Machine-learning estimates, not calculations

R-3m Bi3Se4(0001) on P63/mmc AuSn(10-10) by ML-r2SCAN+rVV10 -> interfacial work of separation 0.5 J/m²
hexagonal Tc(0001) on a rhombohedral MgB9N(10-11) substrate by ML-r2SCAN+rVV10 (remark: this method failed a lab check: work of separation) -> interfacial work of separation 4 J/m²
bcc Mo(110) on a C15 ZrW2(100) substrate by ML-r2SCAN+rVV10 -> interfacial work of separation 5.4 J/m²
Pmmn RuB2(100) on P-3m1 PdTe2(0001) by ML-r2SCAN+rVV10 -> interfacial work of separation 1.6 J/m²
P63/mmc Nd(0001) on R-3m GaGeTe(0001) by ML-r2SCAN+rVV10 (remark: this method failed a lab check: work of separation) -> interfacial work of separation 1.1 J/m²
tetragonal SnO2(100) on a tetragonal MnF2(110) substrate by ML-r2SCAN+rVV10 -> interfacial work of separation 1.2 J/m²
CrB-type NiB(110) on an orthorhombic CrB(111) substrate by ML-r2SCAN+rVV10 -> interfacial work of separation 4 J/m²
Pm-3m PrCd(111) on Pm-3m SrTiO3(100) by ML-r2SCAN+rVV10 (remark: this method failed a lab check: work of separation) -> interfacial work of separation 2.2 J/m²
cubic NdSe(100) on a cubic BaSnO3(100) substrate by ML-r2SCAN+rVV10 (remark: this method failed a lab check: work of separation) -> interfacial work of separation 2.8 J/m²
orthorhombic Sb2S3(100) on a rhombohedral RbSmO2(10-14) substrate by ML-r2SCAN+rVV10 -> interfacial work of separation 0.5 J/m²
CaF2(110)/Be(0001) interface by ML-r2SCAN+rVV10 (remark: this method failed a lab check: a work of adhesion's change between two substrates) -> interfacial work of separation 0.3 J/m²
R-3c CaCO3(10-14) on P63mc BeO(11-20) by ML-r2SCAN+rVV10 -> interfacial work of separation 1 J/m²